Machine-learning estimates, not calculations

ML-estimated HSE06 run on HfZrO4 [Pc], Ga on Hf's site next to Mn on Hf's site, an ordered alloy (remark: shallow levels aren't counted) finished: charge transition level (-1/-2) below the conduction band minimum = 3.49 eV
ML-HSE06 run on ferroelectric orthorhombic HfO2, Be_Hf-Si_Hf complex (remark: shallow levels aren't counted) finished: depth of the +1/0 level below the CBM = 5.14 eV